formula	theory	remark	work of separation [J m⁻²]
P63/mmc WS2(0001) on Cmcm InPO4(010)	ML-r²SCAN+rVV10	this method failed a lab check	0.2
Sb2Te2Se(0001) (R-3m) covered by Ni3S2(10-11) (R32)	ML-r²SCAN+rVV10	this method failed a lab check	0.5
GaN(110) (F-43m) covered by RbSmS2(0001) (R-3m), lattice match 2	ML-r²SCAN+rVV10	this method failed a lab check	0.3
SnO2(100) (P42/mnm) covered by KNdS2(10-11) (R-3m)	ML-r²SCAN+rVV10	this method failed a lab check	0.7
P4/mmm MnIr(110) on Cm ScAl3N4(010) [wurtzite (11-20)]	ML-r²SCAN+rVV10	this method failed a lab check	2.4
ZrH2(101) (I4/mmm) covered by In(110) (I4/mmm)	ML-r²SCAN+rVV10	this method failed a lab check	1.5
RbDyO2(10-14) (R-3m) covered by ErMg(110) (Pm-3m)	ML-r²SCAN+rVV10	this method failed a lab check	1.1
SiS2(110) (Ibam) covered by SrZn2As2(0001) (P-3m1)	ML-r²SCAN+rVV10	this method failed a lab check	0.2